formula & symmetry & system & theory & remark & result \\
\hline
MgZn2S3 & Cmc21, #36 & (010) surface plane, from the bulk band edges & ML-HSE & - & ionization potential (IP) 7.02 eV \\
Na2PaUO6 & P1, #1 & - & ML-r²SCAN & - & effective hole mass 28.0 mₑ \\
β-In0.5Ga1.5O3/β-AlIn0.5Ga0.5O3 on β-Al0.5In0.5GaO3(010) & - & - & an ML model of a dielectric-dependent hybrid + spin-orbit coupling & this method failed a lab check & valence band offset ΔEv (positive if lower in β-AlIn0.5Ga0.5O3) 0.09 eV \\
InMoO4 & Cmmm, #65 & (010) surface plane, from the bulk band edges & ML-HSE & - & ionization potential (IP) 6.50 eV \\